Crystal, Space group, Theory, Mean electron mass [electron masses]
triclinic C5H12Br3Cu2N, #2, ML-r2SCAN+rVV10, 0.78
HfSnSi2O7, C2, ML-r2SCAN, 1.45
MgAlVO4, Pbca, ML-r2SCAN, 9.2
orthorhombic CdSrF4, #36, ML-r2SCAN, 0.57
orthorhombic WMn2O5, #71, ML-r2SCAN+U, 1.40
tetragonal AlBiSeH4, #82, ML-r2SCAN+rVV10, 0.52
monoclinic Ge6H21BN3P, #9, ML-r2SCAN+rVV10, 1.30
Na3AlH6, P21/c, ML-r2SCAN, 0.50